At the ML-r2SCAN level, TiPt8 deposited on diamond(111) shows a specific interface energy γi of 3.37 J/m2.

According to ML-r2SCAN, TiH2 deposited on AlGaSb2(001) has a specific interface energy γi of 1.09 J/m2.